Machine-learning estimates, not calculations

ML-predicted r2SCAN+rVV10 run on BaZrN2(001) [P4/nmm] with a PdP2O6(010) [Pmna] overlayer finished: work of separation (WoS) = 1.18 J/m^2
ML-predicted r2SCAN+rVV10 run on Nb5B6(010) [Cmmm] with a NdZn(100) [Pm-3m] overlayer finished: work of separation (WoS) = 3.61 J/m^2